Estimates for ideal, clean interfaces

Fm-3m Pt(111) on I-42d CuInS2(103)
functional: estimated r2SCAN+rVV10
remark: this method failed a lab check: work of separation
W_sep: 2.4 J m⁻²

HfH2(101) (I4/mmm) deposited on CaTi2O4(001) (Cmcm)
functional: estimated r2SCAN+rVV10
W_sep: 1.9 J m⁻²